Machine-learning estimates, not calculations

- Fd-3m YRh2(111) on top of Fm-3m LuS(100): ML-r2SCAN+rVV10 W_sep 2 J m⁻²